Estimated by a model fitted to DFT

We ran estimated HSE06 on the P_O-Sn_Hf complex in polar orthorhombic HfO2 (remark: shallow levels aren't counted) and found that its +7/+5 thermodynamic level (from VBM) is 1.02 eV. When a nearest-neighbor pair of Sn on the Zr site and a Hf_Zr substitution in monoclinic ZrO2 is calculated with estimated HSE06 (remark: shallow levels aren't counted), the position of the 0/-2 level above the VBM is 4.18 eV. When the Cl_i-Ni_i complex in bixbyite In2O3 is calculated with ML-predicted HSE06, the E_B (neutral) is 0.27 eV. When C substituting Ge and migrating via a Ge vacancy [-4] in GeO2 (P42/mnm) (rutile) is calculated with surrogate r2SCAN, the activation energy for migration is 3.01 eV.